Estimates for ideal, clean interfaces

{"compound": "Hf5Ge3(10-10)/Th(100) stack", "method": "ML-r²SCAN+rVV10", "work of separation [J/m²]": 2.94}
{"compound": "Fm-3m PtSn2(111) on Pnma SnSe(100)", "method": "ML-r²SCAN+rVV10", "remark": "this method failed a lab check: work of separation", "work of separation [J/m²]": 0.56}
{"compound": "V(110) on HfSi(210) (FeB structure)", "method": "ML-r²SCAN+rVV10", "remark": "this method has passed no lab check, and failed one on pairs that react", "work of separation [J/m²]": 4.26}
{"compound": "Pm-3m LuPd(110) on P6/mmm YCu5(10-10)", "method": "ML-r²SCAN+rVV10", "work of separation [J/m²]": 2.88}